Machine-learning estimates, not calculations

{"compound": "SnO2", "space_group": "P42/mnm", "system": "Fe_Sn with a neighbouring V_Sn [0], rutile", "method": "surrogate r2SCAN", "rate-limiting migration barrier [eV]": 3.18}
{"compound": "NiSi2", "space_group": "Fm-3m", "system": "La_Ni–V_Ni complex, fluorite-type", "method": "ML-estimated r2SCAN", "long-range migration barrier [eV]": 3.72}